Estimates, from a fitted model

For each compound: ML-estimated Young's modulus [GPa]; ML-estimated formation enthalpy [eV atom⁻¹]; ML-estimated thermal conductivity [W/m·K]; ML-estimated temperature of fusion [K]
TiFe2Te2 67 -0.41 4.4 1345
Ru(NiB)2 268 -0.29 20 1555
La0.61Sc2.39NbO7 204 -3.60 1.5 2179
CuSb2 85 -0.03 26 763
La3TlN 98 -0.95 17 1657
Zr0.13Nb0.87C 482 -0.76 35 3436
VNiTe 105 -0.36 3.5 1399
C2SiV5 328 -0.62 20 2430